These calculated values have been blurred a little, so none is exact

- zinc-blende GaAs in F-43m, boron replacing a gallium atom next to copper on the gallium site: approximate HSE06 -1/-2 ionization level above the VBM 0.5 eV
- corundum (Al2O3), Zr-on-Al substitution immediately neighbouring C on the Al sublattice: approximate HSE06 (remark: C_Al–Zr_Al(0) has rearranged away from the named sites) thermodynamic +2/0 level above the valence band 4.32 eV
- hexagonal La2O3 in P-3m1, N in place of one O atom: approximate HSE06 (remark: the host may rearrange around N_O(+7); N_O(+7) may not be converged; the host may rearrange around N_O(+5); N_O(+5) may not be converged) thermodynamic charge transition level (+7/+5) from the valence band 0.48 eV
- Hf0.5Zr0.5O2 in hafnia's polar orthorhombic form, with Hf and Zr in alternate (001) planes, Sr on the Hf sublattice as a nearest neighbour of F occupying one O site: approximate HSE06 ε(-1/-3) referenced to the valence band edge 5.62 eV